Neural-network predictions:

Formula & Theory & Remark & Dielectric constant κ (static) \\
\hline
amorphous Ge38Te10Se32S20 (at.%) & ML-r2SCAN meta-GGA & a learned potential made the glass & 11.7 \\
amorphous (In2O3)0.481(TiO2)0.356(ZnO)0.163 & ML-r2SCAN meta-GGA & a learned potential made the glass & 18.9 \\